Properties predicted by machine learning for materials that may not exist.

[ML-r2SCAN+rVV10] melt-quenched amorphous Al₀.₇₁Ga₀.₂₉O₁.₅ (remark: a learned potential made the glass): Young's modulus = 148 GPa
[ML-r²SCAN] zirconium manganese nitride (Zr₃MnN) (Cmcm), (011) facet: work function = 3.60 eV
[ML-r2SCAN with HSE06 band edges] Cd3BaO4 (Pmn21), interstitial Ba, in the growth that favours it most (remark: further charges may be stable): formation energy with Fermi level in mid gap = 0.35 eV
[ML-r2SCAN+rVV10] indium tin arsenide (InSnAs) (Imm2), (110) facet: work function = 4.28 eV